MgAuSb in F-43m, cubic, Sb and Au on each other's sites, charge: 0 by ML-r²SCAN → ΔE for site exchange of a nearby atom pair 2.7 eV
Yb3TaO6 in C2/m, monoclinic, Yb and Ta on each other's sites, charge: 0 by ML-r²SCAN → ΔE for site exchange of a nearby atom pair 1.5 eV
SrTiC in P4_2/m, tetragonal, Sr and C on each other's sites, charge: 0 by ML-r²SCAN → ΔE for site exchange of a nearby atom pair 6.1 eV
Mg3TeS6 in R-3, rhombohedral, Mg and Te on each other's sites, charge: 0 by ML-r²SCAN → ΔE for site exchange of a nearby atom pair 1.7 eV
MnSi in P2_13, cubic, Mn and Si on each other's sites, charge: 0 by ML-r²SCAN → ΔE for site exchange of a nearby atom pair 2.7 eV
B7Se2 in P21/c, B and Se on each other's sites, charge: 0 by ML-r²SCAN → ΔE for site exchange of a nearby atom pair 3.1 eV
MgCo3S4 in P-43m, cubic, Co and Mg on each other's sites, charge: 0 by ML-r2SCAN+rVV10 → ΔE for site exchange of a nearby atom pair 0.1 eV
Be2GaPN4 in Pmn2_1, orthorhombic, Ga and Be on each other's sites, charge: 0 by ML-r²SCAN → ΔE for site exchange of a nearby atom pair 0.5 eV
La3Sc2 in R-3m, La and Sc on each other's sites, charge: 0 by ML-r²SCAN → ΔE for site exchange of a nearby atom pair 0.3 eV
NiRh2Sb3 in P-6m2, hexagonal, Ni and Rh on each other's sites, charge: 0 by ML-r²SCAN → ΔE for site exchange of a nearby atom pair 0.2 eV
Y6MnCrSi2Ge4 in I-4m2, tetragonal, Si and Cr on each other's sites, charge: 0 by ML-r²SCAN → ΔE for site exchange of a nearby atom pair 1.5 eV
SiAlGe in P-6m2, hexagonal, Al and Ge on each other's sites, charge: 0 by ML-r²SCAN → ΔE for site exchange of a nearby atom pair 0.6 eV
Ge16Te3Se9S4 in R3m, Ge and Te on each other's sites, charge: 0 by ML-r²SCAN → ΔE for site exchange of a nearby atom pair 1.0 eV
Ba6Rh2PtAg in R3, rhombohedral, Ag and Pt on each other's sites, charge: 0 by ML-r²SCAN → ΔE for site exchange of a nearby atom pair 0.0 eV
Te5Sb3 in I4/mcm, tetragonal, Te and Sb on each other's sites, charge: 0 by ML-r²SCAN → ΔE for site exchange of a nearby atom pair 0.4 eV
CeHf3O8 in P-1, triclinic, Ce and Hf on each other's sites, charge: 0 by ML-r²SCAN → ΔE for site exchange of a nearby atom pair 0.0 eV
Sc12Fe5Ge2Au in Cmmm, Fe and Au on each other's sites, charge: 0 by ML-r²SCAN → ΔE for site exchange of a nearby atom pair 0.0 eV
Zn16S15 in I-43m, cubic, S and Zn on each other's sites, charge: 0 by ML-r²SCAN → ΔE for site exchange of a nearby atom pair 6.1 eV
MgCa2O3 in Cc, monoclinic, Mg and Ca on each other's sites, charge: 0 by ML-r²SCAN → ΔE for site exchange of a nearby atom pair 0.2 eV
Ca9Mg5Zn8Cu2O23 in C2/m, monoclinic, Cu and Zn on each other's sites, charge: 0 by ML-r²SCAN → ΔE for site exchange of a nearby atom pair 0.6 eV
Cu2ZnSiTeS3 in Cm, monoclinic, Cu and Si on each other's sites, charge: 0 by ML-r²SCAN → ΔE for site exchange of a nearby atom pair 2.0 eV
SrNb2O6 in Pbcn, orthorhombic, Sr and Nb on each other's sites, charge: 0 by ML-r²SCAN → ΔE for site exchange of a nearby atom pair 3.5 eV
Ba7Sb2Te4 in P1, triclinic, Sb and Ba on each other's sites, charge: 0 by ML-r2SCAN+rVV10 → ΔE for site exchange of a nearby atom pair 4.4 eV
AsS2 in P2_1, monoclinic, As and S on each other's sites, charge: 0 by ML-r2SCAN+rVV10 → ΔE for site exchange of a nearby atom pair 1.3 eV
RbAuF4 in Cm, monoclinic, Au and Rb on each other's sites, charge: 0 by ML-r²SCAN → ΔE for site exchange of a nearby atom pair 3.0 eV
Yb2GeO5 in P2_1/c, monoclinic, Yb and Ge on each other's sites, charge: 0 by ML-r²SCAN → ΔE for site exchange of a nearby atom pair 3.1 eV
Mg2Mo3O8 in P63mc, Mg and Mo on each other's sites, charge: 0 by ML-r2SCAN+U → ΔE for site exchange of a nearby atom pair 0.9 eV
Ti5C4H in P3m1, trigonal, H and C on each other's sites, charge: 0 by ML-r²SCAN → ΔE for site exchange of a nearby atom pair 0.0 eV
InRuO3 in P31c, trigonal, Ru and In on each other's sites, charge: 0 by ML-r²SCAN → ΔE for site exchange of a nearby atom pair 0.9 eV
HfTiNi in Cmcm, orthorhombic, Hf and Ni on each other's sites, charge: 0 by ML-r²SCAN → ΔE for site exchange of a nearby atom pair 1.8 eV
MgIr4 in I4/m, tetragonal, Mg and Ir on each other's sites, charge: 0 by ML-r²SCAN → ΔE for site exchange of a nearby atom pair 1.1 eV
La6Ta23 in Pm, La and Ta on each other's sites, charge: 0 by ML-r²SCAN → ΔE for site exchange of a nearby atom pair 1.3 eV